Values estimated by a neural network for possibly hypothetical materials:

With ML-r2SCAN, we obtain for the (001) surface of Tc2FeRh in I-4m2 a work function of 4.53 eV.
With ML-r2SCAN, we obtain for ZrB<sub>2</sub> on GaSb(001) an interfacial energy γ of 1.95 J/m2.
With ML-r2SCAN, we obtain for the (201) surface plane of Cu<sub>3</sub>Ti in P4/nmm, No. 129 an E<sub>surf</sub> of 1.91 J/m2.
Calculations on melt-quenched amorphous Mg<sub>24</sub>Si<sub>17.4</sub>O<sub>58.7</sub> with ML-r2SCAN (remark: a learned potential made the glass) yield a formation energy per atom (ΔE<sub>f</sub>) of -2.93 eV atom⁻¹.
Calculations on a P-3m1 BaMg<sub>2</sub>Sb<sub>2</sub>(0001)/F-43m GaAs(100) junction, fit 2 with ML-r²SCAN+rVV10 with HSE06 band edges yield a ΔE<sub>v</sub> (BaMg<sub>2</sub>Sb<sub>2</sub> relative to GaAs) of -0.25 eV.
Calculations on amorphous Al27Se48Si25 with ML-r2SCAN (remark: a learned potential made the glass) yield a zero-frequency dielectric constant of 9.1.
With ML-HSE06, we obtain for interstitial H in MoSeS in R3m (remark: further charges may be stable) an ε(0/1+) − E<sub>v</sub> of 1.02 eV.
With ML-r2SCAN, we obtain for the (101) surface plane of Zr<sub>5</sub>Fe<sub>10</sub>Ba<sub>6</sub>O<sub>16</sub>S<sub>10</sub> in I4/mmm, No. 139 an E<sub>surf</sub> of 0.87 J/m2.